ZnGaP3 (space group Pnn2), (100) surface | ML-r2SCAN | ionization energy: 5.19 eV
AlTa3 (space group Pm-3n), Al and Ta on each other's sites, charge: 0 | ML-r2SCAN | total energy change on exchanging the positions of two nearby atoms: -0.06 eV
non-crystalline Te-Al-Se (6 at.% Al and 4 at.% Se, balance Te) | ML-r²SCAN+rVV10 (remark: a learned potential made the glass) | per-atom formation energy: 0.05 eV per atom
NSnSr2 (space group Cmcm) | ML-r²SCAN+rVV10 | plasma energy: 3.24 eV